Estimates for ideal, clean interfaces

compound & method & remark & ideal work of separation [J/m²] \\
\hline
Ag$_2$BaGeS$_4$(100) grown on trigonal La$_2$O$_3$(0001) & ML-predicted r2SCAN+rVV10 & - & 0.67 \\
R-3m Bi(0001) on Cmcm TaB(001) & ML-predicted r2SCAN+rVV10 & - & 1.66 \\
Ta$_2$C(10-10) grown on Ta$_5$B$_6$(010) & ML-predicted r2SCAN+rVV10 & - & 6.62 \\
Sr$_2$NI(11-20) grown on Si(111) & ML-predicted r2SCAN+rVV10 & - & 1.61 \\
NiFe$_2$O$_4$(100) [spinel (110)] grown on Sc$_2$O$_3$(110) & ML-predicted r2SCAN+rVV10 & - & 1.59 \\
P-3m1 MgCl2(0001) on R-3 BaSnF6(11-20) & ML-predicted r2SCAN+rVV10 & - & 0.19 \\
Fm-3m HoTe(100) on P-3m1 SrMg2As2(10-11) & ML-predicted r2SCAN+rVV10 & this method failed a lab check: work of separation & 0.76 \\
Fm-3m SnTe(111) on Fm-3m K2O(111) & ML-predicted r2SCAN+rVV10 & - & 1.09 \\